All values below are estimates from a machine-learned model of what the named method would give, not calculations or measurements. Some random noise has been added.

The ML-estimated r²SCAN result for the solute segregation energy (energy with the dopant at its preferred interface site less that with it in the semiconductor) of a single aluminum interstitial sitting between the a-Nb2O5 film and the Si(001) surface (remark: an idealized interface; a learned potential made the glass) is -2.8 eV.
Q: What is the ML-estimated r²SCAN segregation energy (energy change on moving the dopant from inside the semiconductor to its most stable interface site) for an extra silver atom between lattice sites at the Si(110) face beneath a layer of CoSi2 (remark: an idealized interface)? A: -1.6 eV.
Estimated bulk-to-interface transfer energy (dopant energy at the best interface site minus that in the semiconductor) for interstitial cobalt at the interface of Si(110) with an overlayer of Pb (fcc) (remark: an idealized interface) (ML-estimated r²SCAN): about -1.10 eV.
For a system consisting of one boron atom in an interstitial position at the Si(110) face beneath a layer of NiB (relaxed from COD 9008947) (remark: an idealized interface), the ML-estimated r²SCAN segregation energy (minimum dopant energy over interface sites minus its energy within the semiconductor) is -3.6 eV.
As for the O_i defect at the boundary between Ge(111) and a film of Lu3Si5 (remark: an idealized interface), the segregation energy per dopant atom with ML-estimated r²SCAN comes out at -3.2 eV.
According to ML-estimated r²SCAN, the segregation energy per atom (most stable interface position minus a position inside the semiconductor) for an interface between Y and Si(111) containing an extra hydrogen atom between lattice sites (remark: an idealized interface) equals -1.5 eV.
We consider an interface between a-HfSiO4 and Si(001) containing the Fe_i defect (remark: an idealized interface; a learned potential made the glass), for which the ML-estimated r²SCAN interfacial dopant segregation energy is about 0.1 eV.
Within ML-estimated r²SCAN, the best-site segregation energy for an interstitial niobium atom at the buried interface of Gd3Si5-covered SiGe(001) (remark: an idealized interface) comes to -1.9 eV.
The ML-estimated r²SCAN functional places the segregation energy (negative when the best interface site is more stable than a site inside the semiconductor) for an interstitial hydrogen atom in the interfacial region of NbNi3/Si(111) (remark: an idealized interface) at about -0.8 eV.
With the ML-estimated r²SCAN functional, the energy of segregation (dopant at the optimal interface site minus dopant in the semiconductor) for one carbon atom in an interstitial position at an interface site in the a-Ti0.8B0.2O1.63N0.18/SiGe(001) stack (remark: an idealized interface; a learned potential made the glass) works out to -0.91 eV.
Here the segregation energy per atom (most stable interface position minus a position inside the semiconductor) for a single antimony atom replacing Si at the a-Zr0.9Al0.1O1.95/Si(001) interface (remark: an idealized interface; a learned potential made the glass) is given by ML-estimated r²SCAN as -1.0 eV.
In ML-estimated r²SCAN, the dopant segregation energy (positive if the dopant prefers the semiconductor interior to every interface site) associated with the Na_i defect at the interface that Si(001) forms with Mg (hcp) (remark: an idealized interface) is about -0.2 eV.
Evaluating the interfacial dopant segregation energy for the Mo_i defect at the plane of contact between EuSi2 and SiGe(001) (remark: an idealized interface) with ML-estimated r²SCAN gives about -2.3 eV.
The entry for tellurium occupying one Si site at the interface of Si(111) with an overlayer of Hf5Si3 (remark: an idealized interface) records the ML-estimated r²SCAN dopant segregation energy (best interface site relative to the semiconductor interior, negative if the interface is preferred) as -1.1 eV.
With ML-estimated r²SCAN, the energy of segregation (dopant at the optimal interface site minus dopant in the semiconductor) for the vanadium interstitial where ZrIr2 (relaxed from COD 1522490) meets Si(001) (remark: an idealized interface) is -1.2 eV.
When the W_i defect where WGe2 meets Si(001) (remark: an idealized interface) is treated with ML-estimated r²SCAN, the best-site segregation energy is -2.85 eV.
The short answer is that the ML-estimated r²SCAN segregation energy (final minus initial energy as the dopant leaves the semiconductor interior for the best interface site) for one fluorine atom in an interstitial position at the plane of contact between C49-TiSi2 and Ge(110) (remark: an idealized interface) is -1.8 eV.
When the sodium interstitial in the interfacial region of a-Y2O3/Si(001) (remark: an idealized interface; a learned potential made the glass) is treated with ML-estimated r²SCAN, the segregation energy (minimum dopant energy over interface sites minus its energy within the semiconductor) is -2.55 eV.
